Surrogate-model predictions

## InGaZnO4 [P2/m], Ti on Ga's site next to Zr on Ga's site, an ordered alloy
estimated HSE06 results
binding energy with the Fermi level at the valence band's top: -0.16 eV

## 4H-SiC, Ga at a Si site paired with a Na_i interstitial
ML-estimated HSE06 results
binding energy for E_F pinned at mid-gap: 0.67 eV

## rutile GeO2, single Be atom replacing Ge as a nearest neighbour of the F_i defect
ML-predicted HSE06 results
binding energy (positive if they attract) (Fermi level at mid-gap): 0.23 eV

## wurtzite GaN [P63mc], complex of a Ge atom occupying a Ga site and interstitial Mn
surrogate HSE06 results
binding energy (positive if they attract) (Ge_Ga(+1) + Mn_i(0) → Ge_Ga–Mn_i(+1)): 0.06 eV

## rutile SnO2 [P42/mnm], Cl on O's site next to interstitial Cr
estimated HSE06 results
binding energy (positive if they attract) (Cl_O(+1) + Cr_i(+3) → Cl_O–Cr_i(+4)): -1.2 eV

## rutile TiO2 [P42/mnm], Al_Ti-Te_O complex
ML-estimated HSE06 results
energy released by the reaction Al_Ti(-1) + Te_O(+4) → Al_Ti–Te_O(+3): 1.03 eV

## hexagonal La2O3, Hf atom occupying a La site next to Sn on the La site
ML-predicted HSE06 results
binding energy of the neutral pair: 2.27 eV

## h-BN [P63/mmc], Ca-on-B substitution as a nearest neighbour of the Be_B substitutional defect
ML-HSE06 results
binding energy (positive if they attract) (Be_B(0) + Ca_B(+1) → Be_B–Ca_B(+1)): 1.7 eV

## alpha-Al2O3 [R-3c], Fe on Al's site next to interstitial vanadium (V, which isn't a vacancy)
surrogate HSE06 hybrid DFT results
Eb (neutral defects, energy cost of separating the pair): 3.65 eV

## diamond (C), calcium at a carbon site next to an extra, interstitial oxygen atom
estimated HSE06 results
E_B (neutral): 3.77 eV

## fluorite CeO2, complex of La substituting for Ce and a Na interstitial
ML-predicted HSE06 results
neutral-state association energy: 3.27 eV

## α-quartz SiO2 [P3221], first-neighbour pair formed by Ga on the Si sublattice and the Cr_i defect
ML-HSE06 results
reaction energy gain for Ga_Si(-1) + Cr_i(+2) → Ga_Si–Cr_i(+1): 3.03 eV

## silicon, nearest-neighbor pair of an As atom occupying a Si site and an Ag_Si substitution
ML-HSE06 results
binding energy of the pair in charge state 0: 1.06 eV

## wurtzite BeO, C on Be's site next to Mg on Be's site
ML-predicted HSE06 results
neutral complex dissociation energy: 0.64 eV

## monoclinic ZrO2, complex of F at an O site and Zr replacing an O atom
estimated HSE06 results
binding energy (positive if they attract) (F_O(+1) + Zr_O(-2) → F_O–Zr_O(-1)): 0.95 eV

## polar orthorhombic HfO2 [Pca21], P at an O site beside Al in place of one Hf atom
ML-HSE06 results
complex binding energy with E_F at mid-gap: 0.47 eV